Estimates, from a fitted model

For each compound: ML-estimated a lattice parameter [angstroms]; ML-estimated formation enthalpy [eV/atom]; ML-estimated volume per atom [Å³ per atom]; ML-estimated thermal conductivity [W/(m K)]
Hg11V [I4_1/amd]: 9.12 0.05 23.0 8.6
Mg6CoN5 [P63/mcm]: 5.813 -0.83 12.09 6.3
CdBi2Te4 [I-4]: 5.009 -0.26 33.0 0.78
MnInY [P-62m]: 6.47 -0.38 22.8 2.89
NaW3Cl9 [P-31m]: 9.13 -1.11 23.7 1.83
Co2ZrNaSb2 [I-42d]: 5.274 -0.47 19.64 3.69
ScGeMo [P4/nmm]: 4.197 -0.65 17.46 13.3
Cd0.9Ag0.1 [P6_3/mmc]: 8.44 -0.02 20.9 72